crystal	symmetry	functional	remark	estimated min. direct gap [eV]
BiMg2Cl7	P2_1	ML-HSE06+D3	-	4.85
Co2Ge(P2O7)2	C2/c	ML-DFT-HSE06	-	4.78
Cd2PbS3	Cmcm	ML-r²SCAN+rVV10	-	1.89
K4Be2CuBH2S10	I-4	ML-r²SCAN+rVV10	-	2.40
NH4Cd2IF4	Pmmn	ML-DFT-r2SCAN	-	2.86
C11H17Br2InV4OS	P-1	ML-r²SCAN+rVV10	-	1.61
TmNbO3	Pnma	ML-DFT-r2SCAN	4f levels left out	1.14
K3Bi2ScTe6	C2/m	ML-r²SCAN+rVV10	-	1.91
LaY2Lu2Sc3O12	P2_1	ML-DFT-r2SCAN	-	4.85
RbSrSnNbO6	P6_3mc	ML-DFT-r2SCAN	-	3.44
Ti2Sn4Nb2O13	Imm2	ML-DFT-HSE06	-	2.48
Re7Se6S8	P-62c	ML-r²SCAN+rVV10	-	0.93
Co3TiO8	P6_3mc	ML-DFT-HSE06	-	2.42
Tm4InPbAu3S10	P-1	ML-DFT-r2SCAN	4f levels left out	1.93
Te7O6F30	R-3	ML-r²SCAN+rVV10	-	3.71
ThIrZr2TeS11	Pm	ML-r²SCAN+rVV10	-	0.95